Estimates for ideal, clean interfaces

Compound	Method	Remark	W_sep [J/m2]
P-6m2 WN(0001) on Pm-3m ErMg(110)	ML-r2SCAN+rVV10	-	4.9
Sc2C(0001) [P-3m1]/Nd(0001) [P63/mmc] interface	ML-r2SCAN+rVV10	-	2.1
Fm-3m LaH2(111) on P21/m TaS3(10-2)	ML-r2SCAN+rVV10	-	1.7
HfC(100) [Fm-3m]/TaB(010) [Cmcm] interface	ML-r2SCAN+rVV10	-	6.1
Pd2B(010) [Pnnm]/SnF4(001) [I4/mmm] interface	ML-r2SCAN+rVV10	this method failed a lab check: work of separation	0.5
FeCo(110) [Pm-3m]/GaF3(10-14) [R-3c] interface	ML-r2SCAN+rVV10	this method failed a lab check: work of separation	1.4
Fm-3m LaS(100) on I-42d AgInS2(110)	ML-r2SCAN+rVV10	this method failed a lab check: work of separation	1.4
SrHg(110) [Pm-3m]/Ni3N(0001) [P6322] interface	ML-r2SCAN+rVV10	-	2.6
HfSi(210) [Pnma]/Bi2Ru2O7(100) [Fd-3m] interface	ML-r2SCAN+rVV10	-	2.8
CoSn2(101) [I4/mcm]/AgCuS(100) [Cmcm] interface	ML-r2SCAN+rVV10	this method failed a lab check: work of separation	1
YSi2(001) [I41/amd]/Sr2Nb5O9(001) [P4/mmm] interface	ML-r2SCAN+rVV10	-	1.5
Mo3Al2C(110) [P4132]/Ca3PN(110) [Pm-3m] interface	ML-r2SCAN+rVV10	this method failed a lab check: work of separation	2.3
LiBr(100) [Fm-3m]/SrBi2Ta2O9(100) [Cmc21] interface	ML-r2SCAN+rVV10	-	0.8
CrB(111) [Cmcm]/Ni3B(001) [Pnma] interface	ML-r2SCAN+rVV10	-	4.9
Cu(001) on α-cristobalite-structured SiO2(111)	ML-r2SCAN+rVV10	this method failed a lab check: a work of adhesion's change between two substrates	0.8
Ti(10-10) [P63/mmc]/CoO(100) [Fm-3m] interface	ML-r2SCAN+rVV10	this method failed a lab check: work of separation	2.8
SrSn(001) [Cmcm]/KO(111) [Cmce] interface	ML-r2SCAN+rVV10	this method failed a lab check: work of separation	0.3
ZnGa2Se4(100) [I-4]/PbTi3O7(100) [P21/m] interface	ML-r2SCAN+rVV10	-	0.2
Cd(0001) [P63/mmc]/AlP(110) [F-43m] interface	ML-r2SCAN+rVV10	this method failed a lab check: work of separation	0.7
Mg(0001) on PdSi(111)	ML-r2SCAN+rVV10	this method has passed no lab check, and failed one on pairs that react	2.1
Bi2Te2Se(0001) [R-3m]/Li2CeP2(10-11) [P-3m1] interface	ML-r2SCAN+rVV10	-	0.4
TiSb2(112) [I4/mcm]/MnGa(001) [P4/mmm] interface	ML-r2SCAN+rVV10	-	2.6
SrTl(110) [Pm-3m]/ZrCl2(0001) [R3m] interface	ML-r2SCAN+rVV10	this method failed a lab check: work of separation	0.3
VNi3(112) [I4/mmm]/Gd3NbO7(111) [Cmcm] interface	ML-r2SCAN+rVV10	this method failed a lab check: work of separation	2.2
Nb6C5(11-1) [C2/m]/Ta2N(10-10) [P-31m] interface	ML-r2SCAN+rVV10	-	4.3
Na(100) [Im-3m]/PrB6(111) [Pm-3m] interface	ML-r2SCAN+rVV10	-	0.8
Nb(110) [Im-3m]/Pb2ZrTiO6(100) [I4mm] [perovskite (110)] interface	ML-r2SCAN+rVV10	this method failed a lab check: work of separation	2.9
C2 Ni5Ge3(110) on C2/m Sr2Ru3O10(100)	ML-r2SCAN+rVV10	-	2
InGaAs2(100) [P-4m2] [zincblende (110)]/PrScO3(001) [Pnma] interface	ML-r2SCAN+rVV10	-	1.3
NbN(10-11) [P-6m2]/Au(111) [Fm-3m] interface	ML-r2SCAN+rVV10	-	3.3
YH2(111) [Fm-3m]/Bi4Se3(0001) [R-3m] interface	ML-r2SCAN+rVV10	-	1.4
ScCl3(0001) [R-3]/Si(111) [Fd-3m] interface	ML-r2SCAN+rVV10	-	0.3